Estimates for ideal, clean interfaces

With ML-r2SCAN+rVV10, we obtain for the SiS2(010)/LaCuO2(01-12) interface a work of separation of 0.32 J/m².

With ML-r2SCAN+rVV10, we obtain for the Mg(10-11)/CuAu3(100) interface a work of separation of 2.81 J/m².